- VPt$_{2}$ contact to GaN (000$\bar{1}$): ML-r²SCAN with HSE06 band edges (remark: this method failed a lab check) n-SBH 0.96 eV
- PdSi contact to AlN (0001): ML-r²SCAN with HSE06 band edges (remark: this method failed a lab check) n-SBH 2.72 eV
- ScP contact to β-Ga$_{2}$O$_{3}$ (001): ML-r²SCAN with HSE06 band edges (remark: this method failed a lab check) n-SBH 0.15 eV
- PdGa contact to Si (001), with As segregated at the interface: ML-r²SCAN with HSE06 band edges (remark: this method failed a lab check) n-SBH 0.46 eV
- HfSn contact to Si (110), with Zn segregated at the interface: ML-r²SCAN with HSE06 band edges (remark: this method failed a lab check) n-SBH 0.35 eV
- LaGe contact to InGaP$_{2}$ (001): ML-r²SCAN with HSE06 band edges (remark: this method failed a lab check) n-SBH 0.54 eV
- LaSe contact to 6H-SiC (000$\bar{1}$): ML-r²SCAN with HSE06 band edges (remark: this method failed a lab check) n-SBH 2.63 eV
- Be on SiGe(001): ML-r²SCAN with HSE06 band edges (remark: this method failed a lab check) n-SBH 0.66 eV
- ZrRh3 on α-Ga2O3(0001): ML-r²SCAN with HSE06 band edges (remark: this method failed a lab check) n-SBH 0.53 eV
- RuB$_{2}$ contact to Si (001), with In segregated at the interface: ML-r²SCAN with HSE06 band edges (remark: this method failed a lab check) n-SBH 0.55 eV
- Er$_{2}$Pt contact to H-terminated diamond (111): ML-r²SCAN with HSE06 band edges (remark: this method failed a lab check; 4f levels left out) n-SBH 3.85 eV
- YRh contact to diamond (001): ML-r²SCAN with HSE06 band edges (remark: this method failed a lab check) n-SBH 4.45 eV
- MgEr contact to c-BN (001): ML-r²SCAN with HSE06 band edges (remark: this method failed a lab check; 4f levels left out) n-SBH 3.27 eV
- V$_{2}$C contact to Si (001), with Ba segregated at the interface: ML-r²SCAN with HSE06 band edges (remark: this method failed a lab check) n-SBH 0.25 eV
- ZrRu$_{2}$ contact to CdSe (10$\bar{1}$0): ML-r²SCAN with HSE06 band edges (remark: this method failed a lab check) n-SBH -0.21 eV
- PdCu contact to c-BN (110): ML-r²SCAN with HSE06 band edges (remark: this method failed a lab check) n-SBH 2.92 eV